- Ag3O26S6TiY3 in R-3: ML-r2SCAN orientation-averaged linear expansion coefficient α(300 K) 12 10⁻⁶/K
- FeNb2 in P42/mnm: ML-r2SCAN, quasi-harmonic to first order r²SCAN orientation-averaged coefficient of linear thermal expansion at 300 K 7 10⁻⁶/K
- GeS4Sn3 in R3m: ML-r2SCAN+rVV10 orientation-averaged linear expansion coefficient α(300 K) 13 10⁻⁶/K
- IIrO6Rb in P312: ML-r2SCAN, quasi-harmonic to first order r²SCAN orientation-averaged coefficient of linear thermal expansion at 300 K 11 10⁻⁶/K
- BaO13Zr6 in P-1: ML-r2SCAN orientation-averaged linear expansion coefficient α(300 K) 7 10⁻⁶/K
- HfC (hafnium carbide) in Fm-3m: ML-r2SCAN orientation-averaged linear expansion coefficient α(300 K) 5 10⁻⁶/K
- As3Ba6O16P in P-1: ML-r2SCAN, quasi-harmonic to first order r²SCAN orientation-averaged coefficient of linear thermal expansion at 300 K 14 10⁻⁶/K
- Nd2NiSb4 in P-4m2: ML-r2SCAN+rVV10, quasi-harmonic to first order r²SCAN orientation-averaged coefficient of linear thermal expansion at 300 K 12 10⁻⁶/K
- C14H15NO3S in P21: ML-r2SCAN orientation-averaged linear expansion coefficient α(300 K) 23 10⁻⁶/K
- BIr2La2Si2 in C2/m: ML-r2SCAN, quasi-harmonic to first order r²SCAN orientation-averaged coefficient of linear thermal expansion at 300 K 8 10⁻⁶/K
- Cu16Fe6Si7 in Fm-3m: ML-r2SCAN, quasi-harmonic to first order r²SCAN orientation-averaged coefficient of linear thermal expansion at 300 K 15 10⁻⁶/K
- Au10Cs3Rb4Sr3 in P41212: ML-r2SCAN+rVV10, quasi-harmonic to first order r²SCAN orientation-averaged coefficient of linear thermal expansion at 300 K 24 10⁻⁶/K
- Au2BeS4Si in I222: ML-r2SCAN orientation-averaged linear expansion coefficient α(300 K) 11 10⁻⁶/K
- Hf5Mn3SnZn4Zr in I-4m2: ML-r2SCAN, quasi-harmonic to first order r²SCAN orientation-averaged coefficient of linear thermal expansion at 300 K 11 10⁻⁶/K
- BaCl6La2O2Sr in R3m: ML-r2SCAN, quasi-harmonic to first order r²SCAN orientation-averaged coefficient of linear thermal expansion at 300 K 18 10⁻⁶/K
- CoLu12O28Ta3 in P1: ML-r2SCAN, quasi-harmonic to first order r²SCAN orientation-averaged coefficient of linear thermal expansion at 300 K 7 10⁻⁶/K
- CuPd7Te4Tl in I4/mmm: ML-r2SCAN, quasi-harmonic to first order r²SCAN orientation-averaged coefficient of linear thermal expansion at 300 K 17 10⁻⁶/K
- Ca6Rh4ScZn4Zr in Cmmm: ML-r2SCAN, quasi-harmonic to first order r²SCAN orientation-averaged coefficient of linear thermal expansion at 300 K 15 10⁻⁶/K
- Pd4S (tetrapalladium sulfide) in P-421c: ML-r2SCAN orientation-averaged linear expansion coefficient α(300 K) 14 10⁻⁶/K
- In6Ir4La in I-42m: ML-r2SCAN, quasi-harmonic to first order r²SCAN orientation-averaged coefficient of linear thermal expansion at 300 K 9 10⁻⁶/K
- C8Ti in P6/mmm: ML-r2SCAN, quasi-harmonic to first order r²SCAN orientation-averaged coefficient of linear thermal expansion at 300 K 5 10⁻⁶/K
- SrZnS2 in Pca21: ML-r2SCAN, quasi-harmonic to first order r²SCAN orientation-averaged coefficient of linear thermal expansion at 300 K 14 10⁻⁶/K
- As5Sc6Se in P-6m2: ML-r2SCAN, quasi-harmonic to first order r²SCAN orientation-averaged coefficient of linear thermal expansion at 300 K 11 10⁻⁶/K
- CuN5Zr4 in I4/m: ML-r2SCAN, quasi-harmonic to first order r²SCAN orientation-averaged coefficient of linear thermal expansion at 300 K 8 10⁻⁶/K